Machine-learning estimates, not calculations

The Fe_Zr-Ga_O associate in m-zirconium dioxide was studied in estimated HSE06, where its binding energy for neutral defects (isolated defects minus complex) equals 3.58 eV.